# Neural-network predictions for possibly hypothetical materials (not calculations)

ML-r2SCAN run on RhP3 (Im-3), P and Rh on each other's sites, charge: 0 finished: site-exchange energy for two neighboring atoms = 4.7 eV
ML-r2SCAN run on cubic Ir2CoGa (#225), paired Ir-on-Co and Co-on-Ir antisites, charge: 0 finished: site-exchange energy for two neighboring atoms = 0.4 eV
ML-r2SCAN run on hexagonal BaSi2 (#194), paired Si-on-Ba and Ba-on-Si antisites, charge: 0 finished: site-exchange energy for two neighboring atoms = 4.1 eV
ML-r2SCAN run on tetragonal Ba2LaFe3O9 (#123), paired Fe-on-Ba and Ba-on-Fe antisites, charge: 0 finished: site-exchange energy for two neighboring atoms = 5.2 eV
ML-r2SCAN run on hexagonal V2TmC (#194), paired Tm-on-V and V-on-Tm antisites, charge: 0 finished: site-exchange energy for two neighboring atoms = 2.8 eV
ML-r2SCAN run on Ti2VMo (F-43m), Mo and Ti on each other's sites, charge: 0 finished: site-exchange energy for two neighboring atoms = -0.2 eV
ML-r2SCAN run on orthorhombic TaGe2 (#63), paired Ge-on-Ta and Ta-on-Ge antisites, charge: 0 finished: site-exchange energy for two neighboring atoms = 3.5 eV
ML-r2SCAN run on YPtSi (P213), Pt and Si on each other's sites, charge: 0 finished: site-exchange energy for two neighboring atoms = 2.1 eV
ML-r²SCAN+U run on cubic Ba6PoO8 (#225), paired Po-on-Ba and Ba-on-Po antisites, charge: 0 finished: site-exchange energy for two neighboring atoms = 2.1 eV
ML-r²SCAN+rVV10 run on Sr5Sb2O2 (P4/mmm), Sb and Sr on each other's sites, charge: 0 finished: site-exchange energy for two neighboring atoms = 7.0 eV
ML-r2SCAN run on orthorhombic La2Ni3Ge5 (#72), paired La-on-Ni and Ni-on-La antisites, charge: 0 finished: site-exchange energy for two neighboring atoms = 4.3 eV
ML-r²SCAN+rVV10 run on orthorhombic Ca3P4 (#43), paired P-on-Ca and Ca-on-P antisites, charge: 0 finished: site-exchange energy for two neighboring atoms = 3.7 eV
ML-r2SCAN run on Hf3ZrNi4 (Pmm2), Ni and Zr on each other's sites, charge: 0 finished: site-exchange energy for two neighboring atoms = 2.5 eV
ML-r2SCAN run on Sn2NiRh5 (I4/mmm), Ni and Rh on each other's sites, charge: 0 finished: site-exchange energy for two neighboring atoms = -0.1 eV
ML-r2SCAN run on WSi15F64 (P-43m), Si and F on each other's sites, charge: 0 finished: site-exchange energy for two neighboring atoms = 6.1 eV
ML-r2SCAN run on monoclinic Sc6Si (#12), paired Si-on-Sc and Sc-on-Si antisites, charge: 0 finished: site-exchange energy for two neighboring atoms = 1.9 eV
ML-r2SCAN run on trigonal Ba3MgNb2O9 (#164), paired Nb-on-Mg and Mg-on-Nb antisites, charge: 0 finished: site-exchange energy for two neighboring atoms = 1.6 eV
ML-r2SCAN run on hexagonal BaSnTeO6 (#188), paired Sn-on-Te and Te-on-Sn antisites, charge: 0 finished: site-exchange energy for two neighboring atoms = 1.6 eV
ML-r2SCAN run on tetragonal Ca3LaSnPt2F (#109), paired F-on-Sn and Sn-on-F antisites, charge: 0 finished: site-exchange energy for two neighboring atoms = 2.2 eV
ML-r²SCAN+U run on Y3HfNi6O14 (I212121), Ni and Y on each other's sites, charge: 0 finished: site-exchange energy for two neighboring atoms = 2.3 eV
ML-r2SCAN run on hexagonal Re3C2 (#194), paired C-on-Re and Re-on-C antisites, charge: 0 finished: site-exchange energy for two neighboring atoms = 10.2 eV
ML-r²SCAN+rVV10 run on orthorhombic ZnC4N6 (#62), paired C-on-N and N-on-C antisites, charge: 0 finished: site-exchange energy for two neighboring atoms = 2.1 eV
ML-r2SCAN run on PdFeRh4S8 (F-43m), Pd and Fe on each other's sites, charge: 0 finished: site-exchange energy for two neighboring atoms = 0.3 eV
ML-r²SCAN+rVV10 run on monoclinic Mg2SnS4 (#10), paired S-on-Sn and Sn-on-S antisites, charge: 0 finished: site-exchange energy for two neighboring atoms = 3.9 eV
ML-r2SCAN run on orthorhombic Fe2O3 (#62), paired O-on-Fe and Fe-on-O antisites, charge: 0 finished: site-exchange energy for two neighboring atoms = 6.8 eV
ML-r2SCAN run on La7Zn4Ni2Sn8Pt4 (Immm), Sn and Pt on each other's sites, charge: 0 finished: site-exchange energy for two neighboring atoms = 0.8 eV
ML-r²SCAN+rVV10 run on cubic HfPtAs (#198), paired As-on-Pt and Pt-on-As antisites, charge: 0 finished: site-exchange energy for two neighboring atoms = 1.9 eV
ML-r²SCAN+rVV10 run on tetragonal Be3ZnSe4 (#121), paired Be-on-Zn and Zn-on-Be antisites, charge: 0 finished: site-exchange energy for two neighboring atoms = 0.0 eV
ML-r2SCAN run on hexagonal Sr5Ga4 (#193), paired Ga-on-Sr and Sr-on-Ga antisites, charge: 0 finished: site-exchange energy for two neighboring atoms = 1.9 eV
ML-r2SCAN run on CoTiO3 (R-3), Ti and Co on each other's sites, charge: 0 finished: site-exchange energy for two neighboring atoms = 1.2 eV
ML-r2SCAN run on tetragonal Ag2Si (#140), paired Si-on-Ag and Ag-on-Si antisites, charge: 0 finished: site-exchange energy for two neighboring atoms = 1.1 eV
ML-r2SCAN run on SrMnIn (P213), In and Mn on each other's sites, charge: 0 finished: site-exchange energy for two neighboring atoms = 0.5 eV